Estimates for ideal, clean interfaces

## orthorhombic ScGe(010)/hexagonal Hf5Ge3(10-10)
estimated r2SCAN+rVV10 results
W_sep: 2.78 J m-2

## RuAl(110)/AlPO4(10−12)
estimated r2SCAN+rVV10 results
remark: this method failed a lab check: a work of adhesion's change between two substrates
W_sep: 0.92 J m-2

## rhombohedral YI3(0001)/rhombohedral Bi2Te3(0001)
estimated r2SCAN+rVV10 results
W_sep: 0.22 J m-2

## Pm-3m FeRh(100) on Fm-3m TaC(100)
estimated r2SCAN+rVV10 results
W_sep: 3.04 J m-2

## cubic BaO(100)/trigonal AgScSe2(10-14)
estimated r2SCAN+rVV10 results
W_sep: 0.92 J m-2

## Cu(001)/Al2SiO5(001)
estimated r2SCAN+rVV10 results
remark: this method failed a lab check: a work of adhesion's change between two substrates
W_sep: 0.83 J m-2

## CrSi2-type TaGe2(0001)/cubic NdSe(100)
estimated r2SCAN+rVV10 results
W_sep: 1.8 J m-2

## hexagonal ZrNi3(0001)/monoclinic La2Si2O7(001)
estimated r2SCAN+rVV10 results
remark: this method failed a lab check: work of separation
W_sep: 1.64 J m-2

## Pm-3m ThTe(110) on Pm-3n Nb3Sn(110)
estimated r2SCAN+rVV10 results
W_sep: 2.69 J m-2

## orthorhombic Y3Ge4(001)/rhombohedral InSe(0001)
estimated r2SCAN+rVV10 results
remark: this method failed a lab check: work of separation
W_sep: 0.69 J m-2

## P63/mmc Co(10-10) on R-3m LaSb5O12(10-14)
estimated r2SCAN+rVV10 results
remark: this method failed a lab check: work of separation
W_sep: 1.84 J m-2

## La(111)/C49-structured TiSi2(010)
estimated r2SCAN+rVV10 results
remark: this method has passed no lab check, and failed one on pairs that react
W_sep: 2.7 J m-2